Predictions of a model fitted to DFT for known or invented materials:

NdAl3Ga4O12 in Pm; ML-DFT (r2SCAN); (k_t²)_max: 0.80 %